Surrogate-model predictions

| crystal | theory | interfacial work of separation [J m⁻²] |
|---|---|---|
| tetragonal ZnF2 (101) on top of trigonal BaZnO2 (10-10) | ML-predicted r²SCAN+rVV10 | 1.3 |